Calculated results with some random noise added

Q: What does approximate HSE06 give for Ca on Hf's site next to W on Hf's site in monoclinic HfO2 (P21/c) (remark: some electrons of W_Hf(-3) may be the host's own)?
A: The Fermi-level-dependent binding energy at the conduction band's bottom is -0.89 eV.